Estimates, from a fitted model

# ML-estimated elastic constant C12 [GPa]; ML-estimated Debye temperature θ_D [K]; ML-estimated bulk modulus [GPa]; ML-estimated thermal conductivity [W/(m K)]; ML-estimated melting point T_m [K]
Ca2.99Mg0.01Fe1.96B0.04Si3O12 = 90 723 156 7.4 1806
Ca3Al2Sn3O12 = 100 572 156 4.68 2125